A fitted model's guesses for known or invented materials.

Formula & Functional & Remark & Result \\
\hline
LiCl(100)/PbSe(100) & ML-r²SCAN+rVV10 with HSE06 band edges & - & valence band offset (LiCl relative to PbSe) -3.4 eV \\
AlF$_3$(10-14)/GdAlO$_3$(001) & ML-r²SCAN+rVV10 with HSE06 band edges & 4f levels left out & valence band offset (AlF$_3$ relative to GdAlO$_3$) -3.4 eV \\
Cu$_2$HgSiS$_4$(110)/ScN(100) & ML-r²SCAN+rVV10 with HSE06 band edges & - & valence band offset (Cu$_2$HgSiS$_4$ relative to ScN) -0.4 eV \\
SrS(100)/TiO$_2$(110) [P4$_2$/mnm] & ML-r²SCAN+rVV10 with HSE06 band edges & - & valence band offset (SrS relative to TiO$_2$) 2.2 eV \\